Estimates for ideal, clean interfaces

| Crystal | Method | Remark | Interfacial work of separation [J m-2] |
|---|---|---|---|
| P63/mmc InSe(0001) on P63/mmc InGaO3(10-10) | ML-estimated r²SCAN+rVV10 | - | 0.3 |
| Cmcm Pd3S(001) on F-43m BeSe(110) | ML-estimated r²SCAN+rVV10 | this method failed a lab check: work of separation | 1 |
| I41/amd ThCl4(101) on C2/m MgMoO4(110) | ML-estimated r²SCAN+rVV10 | - | 0.4 |
| Sr3As4(110) (Fdd2) on SrHfO3(010) (Pnma) | ML-estimated r²SCAN+rVV10 | - | 1 |
| BaBiO3(10-1) (C2/m) on B6As(10-11) (R-3m) | ML-estimated r²SCAN+rVV10 | - | 3.4 |
| YbIn(100) (Pm-3m) on Be(10-10) (P63/mmc) | ML-estimated r²SCAN+rVV10 | - | 2.7 |
| TiAlN2(001) (P4/mmm) [rock salt (100)] on Ni3Sn4(100) (C2/m) | ML-estimated r²SCAN+rVV10 | - | 2.5 |
| TaBO4(110) (I41/amd) on Bi2TeO6(110) (Cmce) | ML-estimated r²SCAN+rVV10 | - | 1.6 |